{"compound": "AsO3Rb(1 0 0) slab", "space_group": "Amm2", "method": "ML-DFT (r2SCAN)", "adsorption energy of NH3 by r2SCAN [eV]": -0.91}
{"compound": "Al5Pd13Si(1 0 0) slab", "space_group": "P4_2nm", "method": "an ML model of the study of adsorption in HSE06+D4 (starting from r²SCAN+rVV10's structures)", "adsorption energy of S by HSE06+D4 [eV]": -1.78}
{"compound": "HfIr4Sc2Ti(1 1 0) slab", "space_group": "Immm", "method": "ML-DFT (r2SCAN)", "adsorption energy of O by r2SCAN [eV]": -1.96}
{"compound": "Ge7Ir8Ni3Si(0 0 1) slab", "space_group": "P4mm", "method": "ML-RPBE", "adsorption energy of N by RPBE [eV]": 0.74}
{"compound": "Cu3Ga", "space_group": "P63/mmc", "system": "(10-10) surface", "method": "ML-RPBE", "adsorption energy of C by RPBE [eV]": 3.62}
{"compound": "SrCuGa", "space_group": "Pnma", "system": "(210) surface", "method": "ML-DFT (r2SCAN)", "adsorption energy of H by r2SCAN [eV]": -0.54}
{"compound": "AuFr(0 1 1) slab", "space_group": "Cmcm", "method": "ML-RPBE", "adsorption energy of CO by RPBE [eV]": -0.20}
{"compound": "Zr2Sb", "space_group": "P4/nmm", "system": "(001) surface", "method": "an ML model of the study of adsorption in HSE06 (starting from r²SCAN's structures)", "adsorption energy of H by HSE06 [eV]": -0.08}
{"compound": "Zn4O5", "space_group": "P42/nmc", "system": "(201) surface", "method": "an ML model of the study of adsorption in HSE06+D4 (starting from r²SCAN's structures)", "adsorption energy of H by HSE06+D4 [eV]": -1.77}
{"compound": "Al2AuLu(1 1 2) slab", "space_group": "P4/mmm", "method": "ML-RPBE", "adsorption energy of CH3 by RPBE [eV]": 0.50}
{"compound": "AsRh2Zr(1 0 1) slab", "space_group": "Pmn2_1", "method": "ML-RPBE", "adsorption energy of CO by RPBE [eV]": -1.73}
{"compound": "Chevrel-phase Mo3S4(10-14) slab", "method": "ML-RPBE", "adsorption energy of CO by RPBE [eV]": -0.99}
{"compound": "CdPt5Si(0 0 1) slab", "space_group": "P4/mmm", "method": "ML-RPBE", "adsorption energy of C by RPBE [eV]": 1.98}
{"compound": "In9Li2Mg6Pt14Sc4(1 1 0) slab", "space_group": "P4/mmm", "method": "an ML model of the study of adsorption in HSE06 (starting from r²SCAN's structures)", "adsorption energy of CO by HSE06 [eV]": -1.35}
{"compound": "RuNi2", "space_group": "I4/mmm", "system": "(100) surface", "method": "ML-DFT (r2SCAN)", "adsorption energy of H2O by r2SCAN [eV]": -0.59}
{"compound": "Cs3OsO4", "space_group": "I4/mmm", "system": "(100) surface", "method": "an ML model of the study of adsorption in HSE06 (starting from r²SCAN's structures)", "adsorption energy of NH3 by HSE06 [eV]": -0.63}
{"compound": "AlMnNi3Zr(10-11) slab", "space_group": "R3m", "method": "ML-DFT (r2SCAN)", "adsorption energy of CO by r2SCAN [eV]": -2.34}
{"compound": "FeMo6Se8(1 0 0) slab", "space_group": "P1", "method": "an ML model of the study of adsorption in HSE06 (starting from r²SCAN+rVV10's structures)", "adsorption energy of CO by HSE06 [eV]": -1.10}
{"compound": "CNiPtY2(1 0 1) slab", "space_group": "Immm", "method": "ML-RPBE", "adsorption energy of H by RPBE [eV]": -0.68}
{"compound": "GaTa3(1 0 0) slab", "space_group": "Pm-3n", "method": "ML-RPBE", "adsorption energy of C by RPBE [eV]": 0.75}
{"compound": "NiRuSb6", "space_group": "Pn-3", "system": "(310) surface", "method": "ML-BEEF-vdW, on RPBE's structures", "adsorption energy of CH3 by BEEF-vdW [eV]": 0.62}
{"compound": "Hf2SiSm(1 0 -2) slab", "space_group": "P2_1/m", "method": "ML-RPBE", "adsorption energy of OH by RPBE [eV]": -2.22}
{"compound": "AuCu4Sc5(1 1 2) slab", "space_group": "P4/mmm", "method": "an ML model of the study of adsorption in HSE06+D4 (starting from r²SCAN's structures)", "adsorption energy of CO by HSE06+D4 [eV]": -2.31}
{"compound": "Ru2Be2Hf", "space_group": "I4/mmm", "system": "(001) surface", "method": "ML-BEEF-vdW, on RPBE's structures", "adsorption energy of O by BEEF-vdW [eV]": -1.55}